# Output of a DFT surrogate (not calculations)

## α-Pt2Si(100)/cubic Rb2Te(110), coincidence cell 2
ML-r2SCAN+rVV10 with HSE06 band edges results
remark: this method failed a lab check
ΦBn: 0.81 eV

## rutile IrO2(101)/tetragonal Ba2PbO4(001)
ML-r2SCAN+rVV10 with HSE06 band edges results
remark: this method failed a lab check
ΦBn: -0.04 eV

## rhombohedral Zr3O(0001)/cubic BaSe(100)
ML-r2SCAN+rVV10 with HSE06 band edges results
remark: this method failed a lab check
ΦBn: 0.02 eV

## MoSi2-type TaNi2(112)/monoclinic As2Te3(100)
ML-r2SCAN+rVV10 with HSE06 band edges results
remark: this method failed a lab check
ΦBn: 0.26 eV

## cubic ZrIr3(100)/zinc-blende AlSb(111)B, coincidence cell 3
ML-r2SCAN+rVV10 with HSE06 band edges results
remark: this method failed a lab check
ΦBn: 1.17 eV

## fcc Al(110)/tetragonal InGaP2(100) [zincblende (110)]
ML-r2SCAN+rVV10 with HSE06 band edges results
remark: this method failed a lab check
ΦBn: 0.91 eV

## orthorhombic TiSi(001)/rock-salt LiH(100)
ML-r2SCAN+rVV10 with HSE06 band edges results
remark: this method failed a lab check
ΦBn: 1.42 eV

## P63/mmc Zr3Al3C5(0001) on F-43m SiC(110)
ML-r2SCAN+rVV10 with HSE06 band edges results
remark: this method failed a lab check
ΦBn: 0.66 eV

## cubic PdCu3(110)/cubic GaAs(100)
ML-r2SCAN+rVV10 with HSE06 band edges results
remark: this method failed a lab check
ΦBn: 0.96 eV

## hcp Tl(0001)/apatite Ca5P3O12F(0001)
ML-r2SCAN+rVV10 with HSE06 band edges results
remark: this method failed a lab check
ΦBn: 3.42 eV

## Fm-3m Ca(110) on Pnma NdScO3(100)
ML-r2SCAN+rVV10 with HSE06 band edges results
remark: this method failed a lab check; 4f levels left out
ΦBn: 1.45 eV

## hexagonal Zr(0001)/trigonal Se(10-10)
ML-r2SCAN+rVV10 with HSE06 band edges results
remark: this method failed a lab check
ΦBn: 1.12 eV